Surrogate-model predictions

compound & functional & remark & result \\
\hline
PdSi(011) on top of CaS(100) & surrogate r2SCAN+rVV10 & this method failed a lab check: work of separation & separation work 0.73 J m-2 \\
I4/mcm Ta5Ge3(101) on Im-3m Nb(110) & surrogate r2SCAN+rVV10 & - & separation work 3.99 J m-2 \\
MgWO$_{4}$(010)–La(001) interface & surrogate r2SCAN+rVV10 & this method failed a lab check: a work of adhesion's change between two substrates & ideal work of separation (W$_{sep}$) 1.39 J m-2 \\
SrZn$_{2}$P$_{2}$(0001) on top of trigonal La$_{2}$O$_{3}$(01$\bar{1}$1) & surrogate r2SCAN+rVV10 & - & separation work 1.07 J m-2 \\
IrO$_{2}$(110) on top of TmNiSb(110) & surrogate r2SCAN+rVV10 & this method failed a lab check: work of separation & separation work 2.94 J m-2 \\
V$_{2}$AlC(10$\bar{1}$0) on top of Pd$_{16}$S$_{7}$(110) & surrogate r2SCAN+rVV10 & - & separation work 2.63 J m-2 \\
P21/m TaSe3(001) on R-3c GaF3(01-12) & surrogate r2SCAN+rVV10 & this method failed a lab check: work of separation & separation work 0.22 J m-2 \\
CuMnAs(100) on top of Sr(10$\bar{1}$0) & surrogate r2SCAN+rVV10 & - & separation work 1.63 J m-2 \\
P4/mmm PdHg(111) on Pm-3m SrTiO3(100) & surrogate r2SCAN+rVV10 & this method failed a lab check: work of separation & separation work 1.1 J m-2 \\
Mo(110) on top of Sn(100) & surrogate r2SCAN+rVV10 & - & separation work 3.26 J m-2 \\
LiPd(10$\bar{1}$0) on top of Pb$_{2}$O$_{3}$(10$\bar{1}$) & surrogate r2SCAN+rVV10 & this method failed a lab check: work of separation & separation work 2.21 J m-2 \\
ThIr$_{5}$(10$\bar{1}$0) on top of TiN(100) & surrogate r2SCAN+rVV10 & - & separation work 2.47 J m-2 \\